Output of a DFT surrogate for known or invented materials.

We ran ML-HSE on Li2NdGdP8O24 (space group P-3m1) (remark: 4f levels left out) and found that its predicted band gap is 7.1 eV.
When NaIn2S3Cl (space group Cm) is calculated with ML-HSE, the predicted band gap is 2.7 eV.
When AuSb2Ge (space group Pmm2) is calculated with ML-HSE, the predicted band gap is 0.0 eV.
We ran ML-HSE on KIn2Bi2 (space group P212121) and found that its predicted band gap is 0.0 eV.
When GdCd3(CN2)2F5 (space group Cm) is calculated with ML-HSE, the predicted band gap is 3.6 eV.
We ran ML-HSE on Ra6Si2Ge2MoSeO18 (space group P-4m2) and found that its predicted band gap is 2.7 eV.
When K3Tl3MnBr8 (space group R-3m) is calculated with ML-HSE, the predicted band gap is 4.1 eV.
When Be8Y7Al8RhSe32 (space group C2/m) is calculated with ML-HSEsol, the predicted band gap is 1.8 eV.